Machine-learning estimates for possibly hypothetical materials (not calculations).

β-NaFeO2-structured lithium gallate (100) with a chromium(110) overlayer | ML-r²SCAN+rVV10 with HSE06 band edges | electron barrier: 1.10 eV
a-Ti0.7Sc0.3O1.13N0.48/gallium nitride stack | ML-r²SCAN with hybrid band edges (remark: a learned potential made the glass; this method failed a lab check) | electron barrier: 0.26 eV
CeK3La2Se6 (space group #12), at 300 K | ML-r²SCAN+rVV10 | isotopically pure lattice thermal conductivity: 3.00 W/(m K)
ClS4Sb3 (space group #12), (31-1) facet | ML-r2SCAN | ionization potential: 5.95 eV
AlInO4Zn (space group #10), Cu-on-In substitution (CuIn), in the growth that favours it most | ML-r²SCAN with HSE06 band edges (remark: further charges may be stable) | formation energy with Fermi level in mid gap: 0.92 eV
BiSbSiO6 (space group P312), Sb and Si on each other's sites, charge: 0 | ML-r2SCAN | energy to exchange two nearby atoms: 0.77 eV
VSi-terminated A15-structured trivanadium silicide (001) with a lead(111) overlayer | ML-r²SCAN+rVV10 (remark: this method failed a lab check) | work of separation: 2.02 J/m²
Cu2Ga2S3Te (space group #5), Sb-on-Te substitution (SbTe), in the growth that favours it most | ML-r²SCAN with HSE06 band edges (remark: further charges may be stable) | formation energy with Fermi level in mid gap: 0.86 eV
germanium dioxide (101) (rutile type) with a thallium(0001) overlayer | ML-r²SCAN+rVV10 with HSE06 band edges | electron barrier: 0.52 eV
CaH12C12Br3N2 (space group #99) | ML-r2SCAN | mean linear thermal expansion at 300 K: 21.3 ppm/K
amorphous S33In13Se54 | ML-r²SCAN with HSE06's shift (remark: a learned potential made the glass; this method failed a lab check) | predicted Tauc gap: 1.49 eV
GaO3Ti (space group #12), neutral missing O atom (VO), O-rich | ML-r2SCAN | formation energy: 4.54 eV
InAlN (In content 6.25%)/AlGaN (Al content 31.25%) heterojunction, strained to GaN (0001) | ML-HSE06 with spin–orbit coupling (remark: this method failed a lab check) | hole barrier from the first layer into the second: -0.31 eV
Ga2Na2O2SSe (space group #6) | ML-HSE06 | predicted band gap: 3.45 eV
Cu2MgPSe2S2 (space group C2), Se vacancy | ML-r²SCAN with HSE06 band edges (remark: further charges may be stable) | transition level above valence band (0/-1): 1.43 eV
1L-WSSe (Se side down) supported on Cu3Au(111) | ML-r²SCAN+rVV10 | unrelaxed work of separation: 0.65 J/m²
Ba5La2O8 (space group #139) | ML-r2SCAN | electronic permittivity: 3.88
Ba4VIn2BiO12 (space group P1) | ML-r²SCAN+U | predicted band gap: 1.23 eV
O15Ti6W (space group #11) | ML-r²SCAN+rVV10 | predicted band gap: 2.16 eV
Mg3Sn4Sr2Zn (space group #115) | ML-r2SCAN | bulk modulus: 43.8 GPa
Sc2NbGaSn2Rh5 (space group Pca21) | ML-r2SCAN | formation energy: -0.80 eV/atom
L21 AlNi2Sc | ML-r²SCAN, from the Fermi surface | mean plasma frequency: 5.67 eV
Cd3MgS4 (space group #115) | ML-r²SCAN+rVV10 | bulk modulus: 62 GPa
Li2O3Sr2 (space group #139) | ML-HSE06 | predicted band gap: 4.54 eV
CdMg2Se3 (space group #9), Be at an interstitial site (Be_{i}), in the growth that favours it most | ML-r²SCAN+rVV10 with HSE06 band edges (remark: further charges may be stable) | formation energy with Fermi level in mid gap: 1.38 eV
Li2PS4Tl (space group #121) | ML-HSE06 | predicted band gap: 2.87 eV
amorphous Sn55La22Hf12Y11 oxynitride with 21% N | ML-r²SCAN with HSE06's shift (remark: a learned potential made the glass; this method failed a lab check) | predicted Tauc gap: 2.86 eV
titanium hydride/germanium(110) metal-semiconductor junction | ML-r²SCAN with HSE06 band edges (remark: this method failed a lab check) | electron barrier: 0.48 eV
Cmcm YBO3(100) on I-42d CuInS2(103) | ML-r²SCAN+rVV10 (remark: this method failed a lab check) | work of separation: 1.10 J/m²
Ga4InSb5 (space group #44) | ML-r2SCAN | formation energy: -0.21 eV/atom
Hg0.3125Mg0.6875Se0.9375Te0.0625/InGaSb (In content 6.25%) heterojunction, strained to GaSb (001) | ML-HSE06 with spin–orbit coupling (remark: this method failed a lab check) | electron barrier from the first layer into the second: 0.30 eV
Ir5MnMoRu (space group #38) | ML-r2SCAN | shear modulus: 177 GPa